junction between Ga0.8125Al0.1875N and Al0.75In0.25N, (0001) orientation, at the in-plane lattice constant of AlN by ML-HSE06 + spin-orbit coupling (remark: this method failed a lab check) -> ΔEc (In0.25Al0.75N relative to Al0.1875Ga0.8125N) -0.28 eV
junction between Ga0.75In0.25As and Ge0.84375Si0.15625, (001) orientation, at the in-plane lattice constant of GaSb by ML-HSE06 + spin-orbit coupling (remark: this method failed a lab check) -> ΔEc (Si0.15625Ge0.84375 relative to In0.25Ga0.75As) 0.07 eV